{"formula": "orthorhombic Ba-Ni-Cd compound BaNi₂Cd", "sg": "Pmma", "xc": "ML-DFT-r2SCAN", "unscreened plasma frequency [eV]": 3.20}
{"formula": "orthorhombic Y-Ru-Pt compound Y₂RuPt₅", "sg": "Pbam", "xc": "ML-DFT-r2SCAN", "unscreened plasma frequency [eV]": 4.26}
{"formula": "La2Pa2Te7", "sg": "Imm2", "xc": "ML-r2SCAN+rVV10", "unscreened plasma frequency [eV]": 1.08}
{"formula": "orthorhombic Ca₂PtGaN (calcium platinum gallium nitride)", "sg": "Imm2", "xc": "ML-DFT-r2SCAN", "unscreened plasma frequency [eV]": 4.07}
{"formula": "tetragonal Zr₂Sb₃GaAl₄", "sg": "P-4m2", "xc": "ML-DFT-r2SCAN", "unscreened plasma frequency [eV]": 3.55}
{"formula": "tetragonal LuVSi (lutetium vanadium silicide)", "sg": "I4₁md", "xc": "ML-DFT-r2SCAN", "unscreened plasma frequency [eV]": 1.77}
{"formula": "monoclinic Ga-Au-Ag compound Ga₂Au₂Ag", "sg": "C2/c", "xc": "ML-DFT-r2SCAN", "unscreened plasma frequency [eV]": 5.82}
{"formula": "tetragonal Ni-Rh-Pt compound Ni₂RhPt₃", "sg": "P4/mmm", "xc": "ML-DFT-r2SCAN", "unscreened plasma frequency [eV]": 6.58}
{"formula": "orthorhombic Y-Ga-Sn compound Y₄GaSn₃", "sg": "Pmm2", "xc": "ML-DFT-r2SCAN", "unscreened plasma frequency [eV]": 3.24}
{"formula": "orthorhombic Ca₂CuSi₃ (calcium copper silicide)", "sg": "Fmmm", "xc": "ML-DFT-r2SCAN", "unscreened plasma frequency [eV]": 1.95}
{"formula": "rhombohedral Ag₂SbAs", "sg": "R-3m", "xc": "ML-DFT-r2SCAN", "unscreened plasma frequency [eV]": 7.19}
{"formula": "orthorhombic Mn₃CAs", "sg": "Cmcm", "xc": "ML-DFT-r2SCAN", "unscreened plasma frequency [eV]": 2.22}
{"formula": "Mg2GaAl3", "sg": "Fmmm", "xc": "ML-DFT-r2SCAN", "unscreened plasma frequency [eV]": 8.09}
{"formula": "orthorhombic Ho-Cu-Al compound HoCu₄Al", "sg": "Cmmm", "xc": "ML-DFT-r2SCAN", "unscreened plasma frequency [eV]": 5.80}
{"formula": "tetragonal Zr-Pt-Cu compound Zr₅Pt₄Cu", "sg": "P4/mmm", "xc": "ML-DFT-r2SCAN", "unscreened plasma frequency [eV]": 5.12}
{"formula": "Co5Ga6", "sg": "Immm", "xc": "ML-DFT-r2SCAN", "unscreened plasma frequency [eV]": 3.02}